| Compound | Symmetry | System | Functional | Remark | Result |
|---|---|---|---|---|---|
| orthorhombic Cs4KPu3O12 | Immm | - | ML-r²SCAN | - | hole mass 5.5 m0 |
| orthorhombic LiCa7Si3H3 | Pnma | - | ML-r²SCAN | - | hole mass 1.11 m0 |
| Nb2VGa2Ni4 | Fddd | - | ML-r²SCAN | - | orientation-averaged linear expansion coefficient α(300 K) 9.6 ppm/K |
| Hf5CrSb2 | I4/mcm | (001) surface | ML-r²SCAN | - | vacuum work function 3.71 eV |
| orthorhombic Hf2Sc4Nb3Si11 | Imm2 | (100) facet | ML-r²SCAN | - | vacuum work function 4.17 eV |
| W2O5F2 | Fmm2 | - | ML-r²SCAN | - | bulk elastic modulus 56 GPa |
| cubic calcium pyrotantalate (110)/orthorhombic dicalcium silicide (100) heterojunction | - | - | ML-r2SCAN+rVV10 with HSE06 band edges | - | valence band lineup (Ca2Ta2O7 measured from Ca2Si) -3.37 eV |
| tetragonal Rb8PdI6 | P4/mmm | neutral missing iodine atom, I-rich | ML-r2SCAN+rVV10 | - | defect formation enthalpy ΔH_f 3.53 eV |
| orthorhombic AgBeSbO4 | Imma | - | ML-r²SCAN | - | rigidity modulus 54 GPa |
| AlRu/a-Al2O3 interface | - | - | ML-r²SCAN | a learned potential made the glass; this method failed a lab check | effective work function (EWF) 3.94 eV |
| PuTiO3Cl | C2/m | - | ML-r²SCAN | - | average electron effective mass 7.4 m0 |
| triclinic Cu(BrO3)2 | P-1 | (1-10) facet | ML-r2SCAN+U+rVV10 | - | surface formation energy 0.28 J/m² |